Values estimated by a neural network

| Crystal | Symmetry | Case | Theory | Result |
|---|---|---|---|---|
| RhSrF₅ | C2/c | - | ML-r2SCAN | isotropic average of the lattice thermal conductivity tensor at 300 K without isotopic disorder (phonon Boltzmann equation, r2SCAN meta-GGA) 2.28 W m⁻¹ K⁻¹ |
| Gd₂Te₃ | R3̄c | temperature: 300 | ML-r2SCAN | isotropic average of the lattice thermal conductivity tensor at 300 K without isotopic disorder (phonon Boltzmann equation, r2SCAN meta-GGA) 2.21 W m⁻¹ K⁻¹ |
| Pt₃SnO₈ | R3̄m | evaluated at temperature T = 300 K | ML-r²SCAN+rVV10 | lattice thermal conductivity κ_pure of isotopically pure material 57 W m⁻¹ K⁻¹ |
| Na2TiGe3N6 | Pc | temperature: 300 | ML-r2SCAN | isotropic average of the lattice thermal conductivity tensor at 300 K without isotopic disorder (phonon Boltzmann equation, r2SCAN meta-GGA) 16.5 W m⁻¹ K⁻¹ |
| RhFeBa₃O₆ | R3̄c | evaluated at temperature T = 300 K | ML-r2SCAN | lattice thermal conductivity κ_pure of isotopically pure material 4.9 W m⁻¹ K⁻¹ |
| Mn₂Sr₂OTe₂F₂ | I4/mmm | evaluated at temperature T = 300 K | ML-r2SCAN | lattice thermal conductivity κ_pure of isotopically pure material 1.68 W m⁻¹ K⁻¹ |
| AlBa₂O₃F | P4/nmm | evaluated at temperature T = 300 K | ML-r2SCAN | lattice thermal conductivity κ_pure of isotopically pure material 5.1 W m⁻¹ K⁻¹ |
| NbOBr3 | P-421m | at 300 K | ML-r²SCAN+rVV10 | lattice thermal conductivity κ_pure of isotopically pure material 2.20 W m⁻¹ K⁻¹ |
| GeV(BO3)2 | P-1 | at 300 K | ML-r2SCAN | lattice thermal conductivity κ_pure of isotopically pure material 21.9 W m⁻¹ K⁻¹ |
| SrBeS2 | I-42d | temperature: 300 | ML-r²SCAN+rVV10 | isotropic average of the lattice thermal conductivity tensor at 300 K without isotopic disorder (phonon Boltzmann equation, r2SCAN meta-GGA) 2.84 W m⁻¹ K⁻¹ |
| ordered Ba₀.₆Sr₀.₄Cu₂GeSe₄ | P1̄ | evaluated at temperature T = 300 K | ML-r²SCAN+rVV10 | lattice thermal conductivity κ_pure of isotopically pure material 0.55 W m⁻¹ K⁻¹ |
| Nb2Tl3BS8 | Cm | at 300 K | ML-r²SCAN+rVV10 | lattice thermal conductivity κ_pure of isotopically pure material 0.48 W m⁻¹ K⁻¹ |
| Ca₃CsSiAs | P4/nmm | - | ML-r2SCAN | isotropic average of the lattice thermal conductivity tensor at 300 K without isotopic disorder (phonon Boltzmann equation, r2SCAN meta-GGA) 1.99 W m⁻¹ K⁻¹ |
| RbK2Cu3As2 | Pnma | at 300 K | ML-r2SCAN | lattice thermal conductivity κ_pure of isotopically pure material 0.81 W m⁻¹ K⁻¹ |
| BiHfSbO6 | P312 | - | ML-r2SCAN | isotropic average of the lattice thermal conductivity tensor at 300 K without isotopic disorder (phonon Boltzmann equation, r2SCAN meta-GGA) 3.3 W m⁻¹ K⁻¹ |
| Li2AgSb | F-43m | - | ML-r2SCAN | isotropic average of the lattice thermal conductivity tensor at 300 K without isotopic disorder (phonon Boltzmann equation, r2SCAN meta-GGA) 1.89 W m⁻¹ K⁻¹ |